Surrogate-model predictions

Q: What does ML-HSE06 give for Lu_i diffusion in monoclinic HfO2 (P2_1/c, No. 14) (singly positive)?
A: The migration barrier is 2.35 eV.

Task: estimate the ML-estimated r²SCAN result for Zn_i diffusion in 4H-SiC (P6_3mc, No. 186) (singly positive).
Answer: migration barrier 1.17 eV